Estimates from a network trained on simulations for known or invented materials

Q: What does an ML model of a dielectric-dependent hybrid + spin-orbit coupling give for the junction between LaGa$_{0.25}$Sc$_{0.75}$O$_3$ and BaTiO$_3$, pseudomorphic on BiLuO$_3$(001) (remark: this method failed a lab check)?
A: The CBO (BaTiO$_3$ − LaGa$_{0.25}$Sc$_{0.75}$O$_3$) is -2.94 eV.

Task: estimate the ML model of a dielectric-dependent hybrid + spin-orbit coupling result for the junction between Sr$_{0.5}$Pb$_{0.5}$Sn$_{0.5}$Ti$_{0.5}$O$_3$ and AgNbO$_3$, pseudomorphic on NdScO$_3$(001) (remark: this method failed a lab check).
Answer: CBO (AgNbO$_3$ − Sr$_{0.5}$Pb$_{0.5}$Sn$_{0.5}$Ti$_{0.5}$O$_3$) -1.53 eV

Task: estimate the ML model of a dielectric-dependent hybrid + spin-orbit coupling result for the junction between β-(Al$_{0.25}$Ga$_{0.75}$)$_2$O$_3$ and β-Al$_{0.5}$In$_{0.25}$Ga$_{1.25}$O$_3$, pseudomorphic on β-In$_{0.5}$Ga$_{1.5}$O$_3$(−201) (remark: this method failed a lab check).
Answer: CBO (β-Al$_{0.5}$In$_{0.25}$Ga$_{1.25}$O$_3$ − β-Al$_{0.5}$Ga$_{1.5}$O$_3$) 0.01 eV

Q: What does an ML model of a dielectric-dependent hybrid + spin-orbit coupling give for BaSnO3/Ba0.5Sr0.5ZrO3 on KTaO3(001) (remark: this method failed a lab check)?
A: The CBO (Ba$_{0.5}$Sr$_{0.5}$ZrO$_3$ − BaSnO$_3$) is 2.15 eV.